Estimated by a model fitted to DFT

When a LiO (0001) [P63/mmc]/Ar (111) [Fm-3m] stack is calculated with ML-predicted r2SCAN+rVV10, the work of separation is 0.19 J/m². When a CoGe (110) [C2/m]/Nb2C (201) [Pnma] stack is calculated with ML-predicted r2SCAN+rVV10, the work of separation is 4.24 J/m². When a PtCoO2 (0001) [R-3m]/Mo3Si (111) [Pm-3n] stack is calculated with ML-predicted r2SCAN+rVV10, the work of separation is 5.91 J/m². When a MnGa (001) [P4/mmm]/CaIn2P2 (0001) [P63/mmc] stack is calculated with ML-predicted r2SCAN+rVV10 (remark: this method failed a lab check: work of separation), the work of separation is 2.13 J/m². When Pm-3m AuZn(100) on I4/m Nb4N5(001) is calculated with ML-predicted r2SCAN+rVV10, the work of separation is 2.35 J/m². When a V3Sb (100) [Pm-3n]/Ge (111) [Fd-3m] stack is calculated with ML-predicted r2SCAN+rVV10 (remark: this method failed a lab check: work of separation), the work of separation is 2.82 J/m². We ran ML-predicted r2SCAN+rVV10 on a TaMoN (001) [P4/nmm]/NbO (100) [Pm-3m] stack and found that its work of separation is 3.65 J/m². We ran ML-predicted r2SCAN+rVV10 on a Ru (10-10) [P63/mmc]/RbSmSe2 (10-14) [R-3m] stack (remark: this method failed a lab check: work of separation) and found that its work of separation is 1.76 J/m². We ran ML-predicted r2SCAN+rVV10 on P4/mmm FePd(001) on I-42d CuGaS2(103) (remark: this method failed a lab check: work of separation) and found that its work of separation is 2.65 J/m². When an IrGe4 (0001) [P3121]/Pt2B (0001) [P63/mmc] stack is calculated with ML-predicted r2SCAN+rVV10, the work of separation is 2.98 J/m². When a Mo5Ge3 (101) [I4/mcm]/NdAlO3 (10-14) [R-3c] stack is calculated with ML-predicted r2SCAN+rVV10 (remark: this method failed a lab check: work of separation), the work of separation is 1.69 J/m². When a LaRh2 (100) [Fd-3m]/YbIn (100) [Pm-3m] stack is calculated with ML-predicted r2SCAN+rVV10, the work of separation is 3.26 J/m².